Estimates, from a fitted model

ML-estimated elastic stiffness c_12 [GPa]
KTi2As3O12: 43.8
Ca0.01Mg0.004Mn0.98Zn0.006CO3: 95
Si0.97Ni1.03 (Pm-3m): 157
RuC (ruthenium carbide): 214
W0.92V0.08N2: 174
Sr3ZnNb2O9 (strontium zinc niobate) (Pm-3m): 102
Ca3F12Ni2Tl2: 38.0
Fe1.8Ru0.2O3: 163
B2Ni2SY (I4/mmm): 107
ordered K0.5Rb0.5Br: 6.0
Ho3Al5O12: 114
I10LiY3: 8.8
AlVO4 (aluminum vanadate): 90
BrOY: 39.5
La0.04Ta0.96: 142
Mn0.38Lu0.62 (Fm-3m): 28.9
Fe2Si4Zr: 102
Be3Yb: 22.1
Nb5Co2Si: 129
LuAg0.9O0.1Sn: 63
SZn4: 41.9
Ru0.04Nb0.96SeF9: 7.5
O3YYb: 77
Pb2Se3SnTe2Zn2: 22.9
MnSi2: 71
Al2Co2Cr4Cu3: 98
Al1.9Co0.1: 49.8
MnPd2: 117
BrLiO3: 19.1
Cs1.96Rb0.04AgBiBr6: 18.3
Sb0.7Mo3Te6.3: 39.6
BaNaYbO3: 41.8